Estimated by a model fitted to DFT

## zinc-blende BAs, Al_B-Hf_B pair
ML-predicted HSE06 results
binding energy (positive if they attract) (between neutral defects): 0.01 eV

## rutile GeO2, S on O's site next to interstitial Mn
estimated HSE06 results
remark: shallow levels aren't counted
transition level for +3/+2 relative to the VBM: 1.31 eV

## wurtzite ZnO, Mn atom at an interstitial site next to a Mn_i interstitial
ML-HSE06 results
remark: shallow levels aren't counted
+1/0 level relative to the VBM: 2.14 eV

## HfO2 (space group Pca21), B at a site normally held by Hf directly beside the Ti_Hf substitutional defect
surrogate HSE06 results
binding energy (Fermi level at the host's own trapped hole's level): 0.29 eV

## sinoite (Si2N2O), single N atom replacing O next to one Ti atom in place of a host Si atom
estimated HSE06 results
remark: shallow levels aren't counted
ε(-2/-3) measured down from the conduction band edge: 0.28 eV

## β-Ga2O3, 1NN complex of a single Mo atom replacing Ga with a single N atom replacing O
surrogate HSE06 results
binding energy of the pair in charge state +2: 1.14 eV

## rutile SnO2, Sr occupying one Sn site immediately neighbouring one F atom in place of a host O atom
ML-predicted HSE06 results
remark: shallow levels aren't counted
transition level above valence band (+1/0): 0.6 eV

## tetragonal SrTiO3, Zr_Sr-V_O pair
ML-predicted HSE06 results
binding energy of the complex formed via Zr_Sr(0) + v_O(+2) → Zr_Sr–v_O(+2): 0.1 eV

## silicon, vacancy-assisted Co on Si sites (with V_Si), q = +2
ML-HSE06 results
migration barrier: 1.35 eV

## HfSiO4 (space group I41/amd), Ag_Hf-Cu_i pair
ML-HSE06 results
remark: shallow levels aren't counted
position of the -1/-2 level above the VBM: 3.62 eV

## 4H-SiC (space group P63mc), zinc in place of one carbon atom beside substitutional chlorine on the carbon sublattice
surrogate HSE06 results
reaction energy gain for Cl_C(+1) + Zn_C(-2) → Cl_C–Zn_C(-1): 1.47 eV

## zinc-blende GaAs (space group F-43m), nearest-neighbour pair of Lu occupying one Ga site and the K interstitial
ML-estimated HSE06 results
binding energy associated with Lu_Ga(0) + K_i(+1) → Lu_Ga–K_i(+1): 0.12 eV

## wurtzite AlN, Li atom at an interstitial site beside S on the N site
surrogate HSE06 results
binding energy associated with S_N(0) + Li_i(+1) → S_N–Li_i(+1): 0.26 eV

## α-Al2O3 (space group R-3c), O interstitial paired with F occupying one O site at nearest-neighbour distance
ML-predicted HSE06 results
neutral binding energy: 4.56 eV

## MgO (space group Fm-3m), nearest-neighbour configuration of the Nb-on-Mg substitution and a single Ti atom replacing Mg
ML-HSE06 results
binding energy (positive if they attract) (between neutral defects): 0.46 eV

## monoclinic ZrO2, Ga on the O sublattice as a nearest neighbour of one Ca atom in place of a host Zr atom
ML-predicted HSE06 results
E_B (neutral): 4.56 eV